ML estimates for real and hypothetical materials

Ti₆NiC₇ [R-3, no. 148] | ML-DFT-r2SCAN | spontaneous magnetization: 0.014 T
CoGeSbO₆ [Cmm2, no. 35] | ML-r2SCAN+U | spontaneous magnetization: 0.001 T